Predictions of a model fitted to DFT for real and hypothetical materials (not simulated directly).

Q: What does an ML model of a dielectric-dependent hybrid with spin–orbit coupling give for the SrSnO3/SrZrO3 interface grown on BaTiO3(001) (remark: this method failed a lab check)?
A: The band offset CBM(SrZrO3) − CBM(SrSnO3) is 1.67 eV.